Neural-network predictions (not calculations):

formula & space group & functional & ε(0) \\
\hline
Zr$_2$ON$_2$ & P1 & ML-DFT (r2SCAN) & 28 \\